Neural-network predictions for known or invented materials (not simulated directly).

* non-crystalline (SiO2)0.592(Al2O3)0.218(P2O5)0.099(B2O3)0.092: ML-r²SCAN with HSE06's shift (remark: a learned potential made the glass; this method failed a lab check) predicted Tauc gap energy ET 7.1 eV